{"compound": "PtSiO4", "space_group": "P-1", "method": "ML-r²SCAN", "modulus of elasticity in shear [GPa]": 64}
{"compound": "triclinic La17Bi6InO36", "space_group": "P1", "method": "ML-r²SCAN", "modulus of elasticity in shear [GPa]": 29.8}
{"compound": "tetragonal Sr2AuSn", "space_group": "P4/mmm", "method": "ML-r²SCAN", "modulus of elasticity in shear [GPa]": 21.4}
{"compound": "orthorhombic Mg15BeS16", "space_group": "Aem2", "method": "ML-r²SCAN", "modulus of elasticity in shear [GPa]": 24.5}